Values estimated by a neural network (not first-principles results)

formula; space group; system; theory; result
Mg8PdPt3Ir4O32; P2; (210) surface; ML-RPBE; adsorption energy of OH by RPBE 0.7 eV
SmCo2Ge2; I4/mmm; (103) surface; ML-BEEF-vdW, on RPBE's structures; adsorption energy of H by BEEF-vdW 0.0 eV